AlAg3La6 [Pnnm, No. 58], (130) face by ML-r2SCAN -> surface energy γ 0.88 J m⁻²